# Approximate values from a learned model for real and hypothetical materials (not calculations)

AlIrZr2 in F-43m by ML-hybrid DFT (HSE06) => estimated band-gap energy 0.17 eV
tetragonal Bi2 Cl1 I1 O2 in P4mm by ML-hybrid DFT (HSE06) => estimated band-gap energy 2.41 eV
monoclinic P1 S4 Sn1 Tl1 in Cm by ML-hybrid DFT (HSE06) => estimated band-gap energy 1.94 eV
tetragonal F4 Hg1 Mo1 O2 in P-421m by ML-hybrid DFT (HSE06) => estimated band-gap energy 4.33 eV
monoclinic Ba1 Fr1 Nb1 O4 in P21/m by ML-hybrid DFT (HSE06) => estimated band-gap energy 5.58 eV
trigonal Au3 Ni1 O6 in P3121 by ML-hybrid DFT (HSE06) => estimated band-gap energy 1.73 eV
monoclinic Cd14 H14 O7 V1 in P21 by ML-hybrid DFT (HSE06) => estimated band-gap energy 0.10 eV
tetragonal Ag1 Al1 Hg1 Te3 in I-42d by ML-G0W0 with spin-orbit coupling => estimated band-gap energy 1.11 eV
monoclinic C4H3N3O4 in P21/c by ML-hybrid DFT (HSE06) => estimated band-gap energy 3.81 eV
CsZnInSnAs3 in Pmc21 by ML-G0W0 with spin-orbit coupling => estimated band-gap energy 0.72 eV
orthorhombic Na1 S2 Tl3 in Pmc21 by ML-hybrid DFT (HSE06) => estimated band-gap energy 1.23 eV
BiPtS3 in C2/m by ML-hybrid DFT (HSE06) => estimated band-gap energy 0.67 eV
trigonal As1 Na1 O4 Sr1 in P3m1 by ML-hybrid DFT (HSE06) => estimated band-gap energy 5.61 eV
triclinic C1 Ge3 La2 O20 Pr6 in P-1 by ML-hybrid DFT (HSE06) (remark: 4f levels left out) => estimated band-gap energy 5.68 eV
Na2LaZr3Be3Se4 in R-3m by ML-hybrid DFT (HSE06) => estimated band-gap energy 0.00 eV
tetragonal Ac2 Nb2 O5 Se2 in I4/mmm by ML-hybrid DFT (HSE06) => estimated band-gap energy 0.00 eV
monoclinic Li1 Na1 O7 W2 in C2 by ML-hybrid DFT (HSE06) => estimated band-gap energy 4.79 eV
triclinic As1 Ge1 Ni2 Sc1 in P-1 by ML-hybrid DFT (HSE06) => estimated band-gap energy 0.00 eV
tetragonal Cl1 Li1 O2 in P42/ncm by ML-DD-RSH-CAM with spin-orbit coupling => estimated band-gap energy 7.57 eV
AuCrO4 in C2/m by ML-hybrid DFT (HSE06) => estimated band-gap energy 1.38 eV
orthorhombic As1 Ir1 La3 in Cmcm by ML-hybrid DFT (HSE06) => estimated band-gap energy 0.00 eV
Rb3OsTi2O9 in P-3m1 by ML-hybrid DFT (HSE06) => estimated band-gap energy 0.13 eV
hexagonal Ni8 Sb3 Zn2 in P63mc by ML-hybrid DFT (HSE06) => estimated band-gap energy 0.00 eV
triclinic Cl5 S1 Tl2 U1 in P-1 by ML-hybrid DFT (HSE06) => estimated band-gap energy 2.65 eV
monoclinic Ag1 Ni1 S3 Ti1 in P21/m by ML-hybrid DFT (HSE06) => estimated band-gap energy 0.13 eV
hexagonal Sb1 Sc1 in P63/mmc by ML-hybrid DFT (HSE06) => estimated band-gap energy 0.00 eV
monoclinic F5 Sr1 Tl1 in C2/c by ML-hybrid DFT (HSE06) => estimated band-gap energy 4.89 eV
monoclinic Ga4 Ge1 Li2 Na2 S10 in Pc by ML-hybrid DFT (HSE06) => estimated band-gap energy 3.74 eV
tetragonal Ag2 Se4 Ta1 in I4/m by ML-hybrid DFT (HSE06) => estimated band-gap energy 0.00 eV
monoclinic Au2 In5 Rb1 Te8 in C2 by ML-HSE06+D3 => estimated band-gap energy 1.55 eV
orthorhombic Cs3 Hf2 Na1 O6 in Ima2 by ML-hybrid DFT (HSE06) => estimated band-gap energy 5.03 eV
BaScNS in P3m1 by ML-G0W0 with spin-orbit coupling => estimated band-gap energy 2.61 eV